## B₈HgTi₅ [P6̄m2, #187], titanium–boron anti-site defect pair, charge: 0
ML-r²SCAN results
defect formation energy E_form of a closely spaced antisite pair: 5.8 eV

## Al₂Ca₃N₄ [C2/c, #15], calcium–aluminum anti-site defect pair, charge: 0
ML-r²SCAN results
defect formation energy E_form of a closely spaced antisite pair: 3.8 eV

## NZn₃Zr₃ [Fd3̄m, #227], zinc–zirconium anti-site defect pair, charge: 0
ML-r²SCAN results
defect formation energy E_form of a closely spaced antisite pair: 3.2 eV

## ordered Ga₀.₂₅Al₀.₇₅As [P4̄3m, #215], aluminum–gallium anti-site defect pair, charge: 0
ML-r²SCAN results
defect formation energy E_form of a closely spaced antisite pair: 0.0 eV